Approximate values from a learned model (not calculations):

Within ML-r2SCAN+rVV10, Nb2O5–SiO2 glass (58.7 mol% Nb2O5, 41.3 mol% SiO2) (remark: a learned potential made the glass) is found to have an E of 61 GPa.